Machine-learning estimates, not calculations

cubic ThSe(100) on top of tetragonal SnO₂(110) by ML-estimated r²SCAN+rVV10 (remark: this method failed a lab check: work of separation) -> work per unit area to separate the interface into two free surfaces 3.32 J/m2